amorphous Si17Se64Te19 by ML-r2SCAN+D3 (remark: a learned potential made the glass) -> formation energy -0.16 eV/atom
Fe3Zn(211) slab [#221] by ML-r2SCAN -> work function 4.29 eV
β-Al1.25In0.5Ga0.25O3/β-(AlxGa1−x)2O3 (x = 0.625) heterostructure grown on β-AlGaO3(010) by an ML model of a dielectric-dependent hybrid + spin-orbit coupling (remark: this method failed a lab check) -> electron barrier from the first layer into the second 1.07 eV
CsCeSnTe4(111) slab [#125] by ML-r2SCAN -> ionization energy 4.37 eV
Na2BaP4O12 [#125] by ML-HSE06 -> electronic permittivity 2.44
Cs2PbGeCl6 [Fm-3m] by ML-HSE06 -> predicted band gap 1.85 eV
VC(110) with a Nb(110) overlayer by ML-r2SCAN+rVV10 (remark: this method failed a lab check) -> work of separation 5.51 J/m²
GaNbWS5 [#1] by ML-r2SCAN+rVV10 -> formation energy -0.97 eV/atom